Surrogate-model predictions

At the estimated r2SCAN+rVV10 level, Ag₂F(10-10) [P-3m1] deposited on SrHfO₃(010) [Pnma] (remark: this method failed a lab check: work of separation) shows an ideal work of separation of 1.71 J m-2.